At the ML-r2SCAN with HSE06 band edges level, Cl_O in BaAgP3O9 (P212121, no. 19) (in the growth that favours it most) (remark: further charges may be stable) shows a formation energy with Fermi level in mid gap of 2.37 eV.

At the ML-r2SCAN+rVV10 with HSE06 band edges level, Ta_V in Be4VS5 (P3m1, no. 156) (in the growth that favours it most) (remark: further charges may be stable) shows a formation energy with Fermi level in mid gap of 1.33 eV.

According to ML-r2SCAN with HSE06 band edges, H_i in La2Ti3O8S2 (Pnnm, no. 58) (in the growth that favours it most) (remark: further charges may be stable) has a formation energy with Fermi level in mid gap of 0.89 eV.

According to ML-r2SCAN with HSE06 band edges, Ca_Nd in BaNdGaO4 (P212121, no. 19) (in the growth that favours it most) (remark: further charges may be stable) has a formation energy with Fermi level in mid gap of -0.17 eV.

At the ML-r2SCAN+rVV10 with HSE06 band edges level, H_i in Sb2Te3 (diantimony tritelluride) (C2/m, no. 12) (in the growth that favours it most) (remark: further charges may be stable) shows a formation energy with Fermi level in mid gap of 1.48 eV.

At the ML-r2SCAN with HSE06 band edges level, Gd_Ca in orthorhombic calcium difluoride (in the growth that favours it most) (remark: further charges may be stable) shows a formation energy with Fermi level in mid gap of -2.34 eV.

At the ML-r2SCAN with HSE06 band edges level, K_i in Ca2SiO4 (calcium orthosilicate) (P21/c, no. 14) (in the growth that favours it most) (remark: further charges may be stable) shows a formation energy with Fermi level in mid gap of 3.40 eV.

According to ML-r2SCAN with HSE06 band edges, Vac_Cu in CuAl3Sb2Se2 (P-4m2, no. 115) (in the growth that favours it most) (remark: further charges may be stable) has a formation energy with Fermi level in mid gap of 0.22 eV.

At the ML-r2SCAN with HSE06 band edges level, S_O in Ba2Si3O8 (dibarium trisilicate) (P21/c, no. 14) (in the growth that favours it most) (remark: further charges may be stable) shows a formation energy with Fermi level in mid gap of 1.00 eV.

According to ML-r2SCAN with HSE06 band edges, vanadium at the O position in Sr2SiO4 (distrontium silicate) (P21/c, no. 14) (in the growth that favours it most) (remark: further charges may be stable) has a formation energy with Fermi level in mid gap of 2.76 eV.

According to ML-r2SCAN with HSE06 band edges, Al on Ge's site in Li2GeO3 (Cmc21) (in the growth that favours it most) (remark: further charges may be stable) has a formation energy with Fermi level in mid gap of 0.78 eV.

At the ML-r2SCAN with HSE06 band edges level, Ni_Sn in Ni5Sn3Pt3O17 (R-3m, no. 166) (in the growth that favours it most) (remark: further charges may be stable) shows a formation energy with Fermi level in mid gap of 0.89 eV.

According to an ML model of the study of a defect (r2SCAN+rVV10, against HSE06's band edges), Pb_Bi in CaBi2O4 (C2/m, no. 12) (remark: further charges may be stable) has a defect's formation energy in mid-gap, under the growth that favours it of 0.40 eV.

According to an ML model of the study of a defect (r2SCAN, against HSE06's band edges), Pb_Bi in Na4Ag2BiP (Amm2, no. 38) (remark: further charges may be stable) has a defect's formation energy in mid-gap, under the growth that favours it of 0.61 eV.

According to ML-r2SCAN with HSE06 band edges, O on Se's site in Cu3PSe4 (Pmn21) (in the growth that favours it most) (remark: further charges may be stable) has a formation energy with Fermi level in mid gap of 0.92 eV.

At the ML-r2SCAN+rVV10 with HSE06 band edges level, H_i in MgTe (magnesium telluride) (P63/mmc, no. 194) (in the growth that favours it most) (remark: further charges may be stable) shows a formation energy with Fermi level in mid gap of 1.90 eV.

According to ML-r2SCAN with HSE06 band edges, Na_i in Na2O2·8H2O (C2/c, no. 15) (in the growth that favours it most) (remark: further charges may be stable) has a formation energy with Fermi level in mid gap of 0.83 eV.

According to an ML model of the study of a defect (r2SCAN, against HSE06's band edges), F_Sc in Sc2O3 (scandium sesquioxide) (C2/m, no. 12) (remark: further charges may be stable) has a defect's formation energy in mid-gap, under the growth that favours it of 2.32 eV.

At the ML model of the study of a defect (r2SCAN+rVV10, against HSE06's band edges) level, P on S's site in Ag2HgGeTe2S2 (C2) (remark: further charges may be stable) shows a defect's formation energy in mid-gap, under the growth that favours it of 0.87 eV.

According to ML-r2SCAN with HSE06 band edges, Vac_O in Na2LiSc3Ti3O12 (P-4, no. 81) (in the growth that favours it most) (remark: further charges may be stable) has a formation energy with Fermi level in mid gap of -1.53 eV.

According to ML-r2SCAN with HSE06 band edges, Zr_Lu in LuTaO4 (lutetium orthotantalate) (I41/a, no. 88) (in the growth that favours it most) (remark: further charges may be stable) has a formation energy with Fermi level in mid gap of -1.16 eV.

According to ML-r2SCAN+rVV10 with HSE06 band edges, F_Te in SbSiTe3 (R-3, no. 148) (in the growth that favours it most) (remark: further charges may be stable) has a formation energy with Fermi level in mid gap of 1.42 eV.

According to ML-r2SCAN with HSE06 band edges, H_i in Ba2ZnN2 (I4/mmm, no. 139) (in the growth that favours it most) (remark: further charges may be stable) has a formation energy with Fermi level in mid gap of 0.17 eV.

At the ML-r2SCAN with HSE06 band edges level, vanadium at the Cu position in CaCuP (P63/mmc, no. 194) (in the growth that favours it most) (remark: further charges may be stable) shows a formation energy with Fermi level in mid gap of 1.59 eV.